Output of a DFT surrogate for materials that may not exist

Q: What does ML-r²SCAN give for Na5Tb4Ge4O16F (I-4, #82) (at 300 K)?
A: The 4ph percentage of the scattering rate of heat-carrying modes is 15.9.